# Machine-learning estimates for materials that may not exist

| compound | space group | theory | shear modulus [GPa] |
|---|---|---|---|
| AlCa4Cu4Ga3Sn4 | F-43m | ML-r²SCAN | 36.7 |
| FeMo6Ta5 | Immm | ML-PBEsol | 95 |
| Gd5As4O | Immm | ML-r²SCAN | 54 |
| F3Fr3H12P4 | I-43d | ML-r²SCAN | 4.78 |